Approximate values from a learned model for possibly hypothetical materials (not calculations)

Q: What does ML-r²SCAN shifted to the HSE06 gap give for HoIrF7 [P21/c] (remark: 4f levels left out)?
A: The estimated absorption threshold measured from the band-gap energy is 0.01 eV.

Q: What does ML-r²SCAN+U shifted to the HSE06 gap give for CaMgO2 [P4/mmm]?
A: The estimated absorption threshold measured from the band-gap energy is 0.09 eV.

Task: estimate the ML-r²SCAN+rVV10 shifted to the HSE06 gap result for Rb2AgSbS4 [P-1].
Answer: estimated absorption threshold measured from the band-gap energy 0.12 eV

Q: What does ML-r²SCAN shifted to the HSE06 gap give for Na6Cu9(PO4)8 [P-1]?
A: The estimated absorption threshold measured from the band-gap energy is 0.08 eV.

Task: estimate the ML-r²SCAN shifted to the HSE06 gap result for KRb3GaFe3O8 [P-1].
Answer: estimated absorption threshold measured from the band-gap energy 0.08 eV

Task: estimate the ML-r²SCAN+rVV10 shifted to the HSE06 gap result for SrMgHg4S7 [C222].
Answer: estimated absorption threshold measured from the band-gap energy 0.24 eV

Q: What does ML-r²SCAN+rVV10 shifted to the HSE06 gap give for Na2CaBr4 [I4/mmm]?
A: The estimated absorption threshold measured from the band-gap energy is 0.10 eV.

Q: What does ML-r²SCAN shifted to the HSE06 gap give for BaAgPuS3 [Cmcm]?
A: The estimated absorption threshold measured from the band-gap energy is 0.31 eV.

Q: What does ML-r²SCAN+rVV10 shifted to the HSE06 gap give for K3TlTh2Te6 [C2/m]?
A: The estimated absorption threshold measured from the band-gap energy is 0.64 eV.

Q: What does ML-r²SCAN+rVV10 shifted to the HSE06 gap give for ordered Cs0.2K0.8Cl [P21212]?
A: The estimated absorption threshold measured from the band-gap energy is 0.07 eV.

Q: What does ML-r²SCAN shifted to the HSE06 gap give for SmCrS3 [Pnma] (remark: 4f levels left out)?
A: The estimated absorption threshold measured from the band-gap energy is 0.56 eV.

Q: What does ML-r²SCAN shifted to the HSE06 gap give for Rb4Rh6S13 [C2/c]?
A: The estimated absorption threshold measured from the band-gap energy is 0.09 eV.